Within ML-DFT (r2SCAN), KRbBe2Br6 (space group P21/c) is found to have a highest phonon frequency of 560 cm-1.

Within ML-r2SCAN+rVV10, TlLaSeTe (space group R3m) is found to have a hole mass (along c) of 0.225 m_e.

PdFe12 (space group Cmc21) was studied in ML-DFT (r2SCAN), where its bulk over shear modulus equals 2.95.

Within ML-DFT (r2SCAN), AgNi4 (space group I4/m) is found to have a largest atomic moment of 0.79 μB.